{"formula": "Bi3W2SbO12", "sg": "P1", "case": "at 300 K", "xc": "ML-r2SCAN meta-GGA", "isotope-pure lattice thermal conductivity (LTC) [W/mK]": 1.6}
{"formula": "CaSe2S5", "sg": "C2/c", "case": "at 300 K", "xc": "ML-r2SCAN+rVV10", "isotope-pure lattice thermal conductivity (LTC) [W/mK]": 1.0}
{"formula": "hexagonal Si4P3N", "sg": "P63/mmc, No. 194", "case": "temperature: 300", "xc": "ML-r2SCAN meta-GGA", "r2SCAN-BTE orientationally averaged lattice thermal conductivity at 300 K in the isotopically pure limit [W/mK]": 74}
{"formula": "monoclinic Hf2Zr3P5H5O20F10", "sg": "Pm, No. 6", "xc": "ML-r2SCAN meta-GGA", "r2SCAN-BTE orientationally averaged lattice thermal conductivity at 300 K in the isotopically pure limit [W/mK]": 1.2}
{"formula": "trigonal Be9Sn4Te13", "sg": "P3m1, No. 156", "case": "T/K = 300", "xc": "ML-r2SCAN+rVV10", "isotope-pure lattice thermal conductivity (LTC) [W/mK]": 5}
{"formula": "rhombohedral Ba2SrGe6O15", "sg": "R3c, No. 161", "case": "T/K = 300", "xc": "ML-r2SCAN meta-GGA", "isotope-pure lattice thermal conductivity (LTC) [W/mK]": 1.5}
{"formula": "monoclinic Ca2AuP", "sg": "P21/m, No. 11", "case": "T/K = 300", "xc": "ML-r2SCAN+rVV10", "isotope-pure lattice thermal conductivity (LTC) [W/mK]": 2.6}
{"formula": "trigonal RaCu2O2", "sg": "P-3c1, No. 165", "xc": "ML-r2SCAN meta-GGA", "r2SCAN-BTE orientationally averaged lattice thermal conductivity at 300 K in the isotopically pure limit [W/mK]": 2.1}
{"formula": "monoclinic Ba8CdSn7O16", "sg": "Cm, No. 8", "case": "T/K = 300", "xc": "ML-r2SCAN meta-GGA", "isotope-pure lattice thermal conductivity (LTC) [W/mK]": 1.4}
{"formula": "LuBi2O4Cl", "sg": "P4/mmm", "case": "at 300 K", "xc": "ML-r2SCAN meta-GGA", "isotope-pure lattice thermal conductivity (LTC) [W/mK]": 7}
{"formula": "rhombohedral Gd4Si3S12", "sg": "R3c, No. 161", "xc": "ML-r2SCAN+rVV10", "r2SCAN-BTE orientationally averaged lattice thermal conductivity at 300 K in the isotopically pure limit [W/mK]": 0.6}
{"formula": "Sr4BiAsO", "sg": "I4mm", "case": "at 300 K", "xc": "ML-r2SCAN+rVV10", "isotope-pure lattice thermal conductivity (LTC) [W/mK]": 1.7}
{"formula": "orthorhombic ZrPtO4", "sg": "Cmcm, No. 63", "case": "temperature: 300", "xc": "ML-r2SCAN meta-GGA", "r2SCAN-BTE orientationally averaged lattice thermal conductivity at 300 K in the isotopically pure limit [W/mK]": 23}
{"formula": "SrSF", "sg": "C2/m", "xc": "ML-r2SCAN meta-GGA", "r2SCAN-BTE orientationally averaged lattice thermal conductivity at 300 K in the isotopically pure limit [W/mK]": 4}
{"formula": "hexagonal Mg7Cl2F12", "sg": "P-6, No. 174", "case": "T/K = 300", "xc": "ML-r2SCAN meta-GGA", "isotope-pure lattice thermal conductivity (LTC) [W/mK]": 5}
{"formula": "triclinic K3Y5ScIn3Se15", "sg": "P-1, No. 2", "case": "T/K = 300", "xc": "ML-r2SCAN+rVV10", "isotope-pure lattice thermal conductivity (LTC) [W/mK]": 1.0}
{"formula": "tetragonal Rb4WO5", "sg": "I4, No. 79", "xc": "ML-r2SCAN meta-GGA", "r2SCAN-BTE orientationally averaged lattice thermal conductivity at 300 K in the isotopically pure limit [W/mK]": 0.9}
{"formula": "V2F3", "sg": "P-1", "case": "at 300 K", "xc": "ML-r2SCAN+U", "isotope-pure lattice thermal conductivity (LTC) [W/mK]": 7}
{"formula": "monoclinic Cs3Ba2Hf5P5S26", "sg": "Pc, No. 7", "case": "temperature: 300", "xc": "ML-r2SCAN+rVV10", "r2SCAN-BTE orientationally averaged lattice thermal conductivity at 300 K in the isotopically pure limit [W/mK]": 0.4}
{"formula": "monoclinic CeY3S6", "sg": "P21/m, No. 11", "xc": "ML-r2SCAN+rVV10", "r2SCAN-BTE orientationally averaged lattice thermal conductivity at 300 K in the isotopically pure limit [W/mK]": 4}
{"formula": "orthorhombic LaAuSe2", "sg": "Pbcm, No. 57", "case": "T/K = 300", "xc": "ML-r2SCAN+rVV10", "isotope-pure lattice thermal conductivity (LTC) [W/mK]": 1.1}
{"formula": "monoclinic BaYNiO4", "sg": "C2/m, No. 12", "case": "T/K = 300", "xc": "ML-r2SCAN+U", "isotope-pure lattice thermal conductivity (LTC) [W/mK]": 4}
{"formula": "MnGaVO6", "sg": "P42nm", "case": "at 300 K", "xc": "ML-r2SCAN+U", "isotope-pure lattice thermal conductivity (LTC) [W/mK]": 8}
{"formula": "Na3Li3Sb2", "sg": "Cmce", "case": "temperature: 300", "xc": "ML-r2SCAN meta-GGA", "r2SCAN-BTE orientationally averaged lattice thermal conductivity at 300 K in the isotopically pure limit [W/mK]": 1.1}